compound; symmetry; case; method; remark; result
orthorhombic Pd₁₄Co₂S₇; No. 42; -; ML-r2SCAN meta-GGA; -; incompressibility 138 GPa
Ge2As2Te5; P-3m1; Te vacancy, in the growth that favours it most; ML-r2SCAN+rVV10 with HSE06 band edges; further charges may be stable; midgap formation energy 0.99 eV
cubic Y₃LaO₆; No. 206; -; ML-r2SCAN meta-GGA; -; high-frequency dielectric constant ε∞ 3.85
orthorhombic Nb₃Ti₂Ge₃; No. 63; -; ML-r2SCAN meta-GGA; -; estimated energy band gap 0.00 eV
amorphous SiO2/HfO2 with an oxide layer of 50% Ga and 50% Tc; -; -; ML-r2SCAN meta-GGA; "a learned potential made the glass; this method failed a lab check; the HfO2 is largely crystalline"; ΔVth -0.064 V
monoclinic TbO₂H(001) slab; -; from the bulk band edges; ML-HSE06 hybrid DFT; 4f levels left out; valence band maximum below the vacuum level 5.46 eV
Pm-3m KMnF3(100) on Fm-3m HfO2(110); -; -; ML-r2SCAN+rVV10 with HSE06 band edges; -; valence band offset ΔEv (positive if lower in HfO₂) 0.57 eV
triclinic Mn₃Li₈Ge₄O₁₅; No. 1; -; ML-r2SCAN+U; -; formation energy per atom -2.13 eV atom⁻¹
Li7O3; P6/m; -; ML-r2SCAN meta-GGA; -; ħω_p 2.22 eV
cubic TiW(110) [bcc (110)]/antiperovskite Sr₃BiN(110) Schottky contact; -; -; ML-r2SCAN+rVV10 with HSE06 band edges; this method failed a lab check; n-type SBH 0.54 eV
Ca2PtZn2; C2/m; (20-1) surface; ML-r2SCAN meta-GGA; -; work function φ 2.67 eV
Ni₂In₃ on a diamond(100) substrate; -; -; ML-r2SCAN with HSE06 band edges; this method failed a lab check; n-type SBH 4.44 eV
tetragonal IrCa₄; No. 141; neutral Ir vacancy defect, Ir-rich; ML-r2SCAN meta-GGA; -; defect formation energy 1.31 eV
orthorhombic Zn₃SeS₂; No. 43; Gd substitutional on Zn; ML-HSE06 hybrid DFT; "further charges may be stable; 4f levels left out"; ε(+/0) − Ev 2.94 eV
α-Mg₃As₂; -; at 300 K; ML-r2SCAN meta-GGA; -; κL (isotopically pure) 5.5 W/mK
monolayer MoSSe (Se side down) on As(0001); -; -; ML-r2SCAN+rVV10 with HSE06 band edges; this method failed a lab check; n-type SBH 0.66 eV
Ti2Zn; I4/mcm; (001) surface; ML-r2SCAN meta-GGA; -; work function φ 4.19 eV
tetragonal RuO₂(113) slab; No. 92; -; ML-r2SCAN meta-GGA; -; surface energy γ 1.32 J/m²
hexagonal TaN; No. 187; -; ML-r2SCAN meta-GGA; -; ρ(300 K) 23.7 μΩ cm
amorphous magnesium barium boron oxynitride (Ba/(Mg+Ba+B) = 0.25, B/(Mg+Ba+B) = 0.08, N/(N+O) = 0.47); -; -; ML-r2SCAN+rVV10; a learned potential made the glass; Young's modulus E 68 GPa
rhombohedral TiSc₂N₂(011̄2) slab; No. 166; -; ML-r2SCAN meta-GGA; -; work function φ 2.78 eV
hexagonal Sn₄Cu₃Na(112̄0) slab; No. 186; -; ML-r2SCAN meta-GGA; -; work function φ 3.98 eV
orthorhombic PdBi₃O₇; No. 20; -; ML-r2SCAN meta-GGA; -; ħω_p 1.45 eV
cubic BeCr₆O₈(111) slab; No. 225; -; ML-r2SCAN meta-GGA; -; surface energy γ 1.34 J/m²
aluminum-carbon-nitrogen-hydrogen glass (39 at.% Al, 24 at.% C, 24 at.% N and 13 at.% H, 1.753 g/cc); -; -; ML-r2SCAN+rVV10; a learned potential made the glass; Young's modulus E 127 GPa
Os on a BAs(001) substrate; -; -; ML-r2SCAN meta-GGA; -; interface energy 2.04 J/m²
bilayer Bi2S3; -; -; ML-r2SCAN+rVV10; this method failed a lab check; separation work 0.271 J/m²
Cs2TiO3; Cmcm; -; ML-r2SCAN meta-GGA; -; estimated energy band gap 4.05 eV
orthorhombic Sc₂SrS₄; No. 62; N interstitial defect, in the growth that favours it most; ML-r2SCAN with HSE06 band edges; further charges may be stable; midgap formation energy 3.23 eV
monoclinic VCdBi₂O₆; No. 14; -; ML-r2SCAN+U; -; hole eff. mass 4.6 m_e
RhPb₂ on a Ge(110) substrate; -; -; ML-r2SCAN with HSE06 band edges; this method failed a lab check; n-type SBH 0.63 eV
orthorhombic ZnTi₃N(130) slab; No. 63; -; ML-r2SCAN meta-GGA; -; adsorption energy E_ads of H at the r2SCAN level -1.20 eV